Output of a DFT surrogate for known or invented materials (not calculations)

With ML-r2SCAN, quasi-harmonic to first order, we obtain for InAl₂P₃ (R-3) an α_V/3 at 300 K (r2SCAN) of 4.1 ×10⁻⁶ K⁻¹.
Calculations on the (100) Zn₂HfO₄ surface (Fd-3m) (from the bulk band edges) with ML-HSE06 yield a valence band maximum below the vacuum level of 7.32 eV.
Calculations on Ca and Ti on each other's sites in Ca3TiO5 (I4/mcm) (charge: 0) with ML-r²SCAN yield an E_f (close antisite pair) of 3.27 eV.
Calculations on Ni₄InAs₃ (Imm2) with ML-r2SCAN, quasi-harmonic to first order yield an α_V/3 at 300 K (r2SCAN) of 13.5 ×10⁻⁶ K⁻¹.